Estimated by a model fitted to DFT

crystal  system  theory  result
In0.5Ga0.5As, with In and Ga in alternate (001) planes (the real alloy is mostly random)  F(i)(+1)  surrogate HSE06  migration barrier 1.49 eV
BeO  S on O moving with a neighbouring V_O in charge state +2, wurtzite  ML-r2SCAN  kinetic barrier to long-range diffusion 2.59 eV